Estimated by a model fitted to DFT

Mo(110)/C49-type TiSi$_2$(111) interface by estimated r2SCAN+rVV10 (remark: this method has passed no lab check, and failed one on pairs that react) => interfacial work of separation 4.2 J/m²
YH$_2$(111) on a cubic GaN(100) substrate by estimated r2SCAN+rVV10 (remark: this method failed a lab check: work of separation) => interfacial work of separation 3.2 J/m²
AuSn(0001) on a TaS$_2$(0001) substrate by estimated r2SCAN+rVV10 => interfacial work of separation 0.9 J/m²
bcc W(110) on a ScAs(100) substrate by estimated r2SCAN+rVV10 => interfacial work of separation 2.8 J/m²
In(110) on a NbGa$_3$(101) substrate by estimated r2SCAN+rVV10 => interfacial work of separation 2 J/m²
La(111)/TiAl-terminated Ti$_3$AlC(111) interface by estimated r2SCAN+rVV10 (remark: this method has passed no lab check, and failed one on pairs that react) => interfacial work of separation 2.5 J/m²
Sr$_2$TiO$_4$(001) on a PtGeSe(100) substrate by estimated r2SCAN+rVV10 => interfacial work of separation 0.8 J/m²
SrPd$_5$(10-10) on a HfGeO$_4$(001) substrate by estimated r2SCAN+rVV10 (remark: this method failed a lab check: work of separation) => interfacial work of separation 1.3 J/m²
Re(0001) on a BiOCl(001) substrate by estimated r2SCAN+rVV10 (remark: this method failed a lab check: work of separation) => interfacial work of separation 0.5 J/m²
Os(10-10) on a ThSe$_2$(001) substrate by estimated r2SCAN+rVV10 (remark: this method failed a lab check: work of separation) => interfacial work of separation 2.4 J/m²
TiN(001)/TiSi(001) interface by estimated r2SCAN+rVV10 (remark: this method has passed no lab check, and failed one on pairs that react) => interfacial work of separation 2.1 J/m²
P213 PdGa(100) on Fm-3m YN(100) by estimated r2SCAN+rVV10 (remark: this method failed a lab check: work of separation) => interfacial work of separation 1.8 J/m²
B(11-20) on a CaZnF$_4$(001) substrate by estimated r2SCAN+rVV10 => interfacial work of separation 1.5 J/m²
Fd-3m LuIr2(100) on F-43m CuI(100) by estimated r2SCAN+rVV10 (remark: this method failed a lab check: work of separation) => interfacial work of separation 1.6 J/m²
ZnGa$_2$Te$_4$(100) on an AgLaOS(102) substrate by estimated r2SCAN+rVV10 => interfacial work of separation 0.4 J/m²
VFeSb(110) on an Ag$_3$PO$_4$(110) substrate by estimated r2SCAN+rVV10 => interfacial work of separation 2 J/m²